# ML estimates for known or invented materials

Task: estimate the ML-r²SCAN result for Sr2Pt3InAl4 (P-4m2).
Answer: reflectance (450 nm) 57.9 %

Task: estimate the ML-r²SCAN result for Ga2Mg6C (Fm-3m).
Answer: reflectance (450 nm) 60.9 %

Task: estimate the ML-r²SCAN result for Cu2Au8Ge (Immm).
Answer: reflectance (450 nm) 55.2 %

Task: estimate the ML-r²SCAN result for LaRhO4 (Cmmm).
Answer: reflectance (450 nm) 23.7 %

Task: estimate the ML-r²SCAN result for Al5Sc2Ca (Immm).
Answer: reflectance (450 nm) 54.9 %

Task: estimate the ML-r²SCAN result for Al3Ti2Sc (Cmmm).
Answer: reflectance (450 nm) 50.5 %

Task: estimate the ML-r²SCAN result for SrRh6Ag6 (Immm).
Answer: reflectance (450 nm) 58.2 %

Q: What does ML-r²SCAN give for Sn2Ga3Yb3Ba3Ge7 (Cm)?
A: The reflectance (450 nm) is 49.6 %.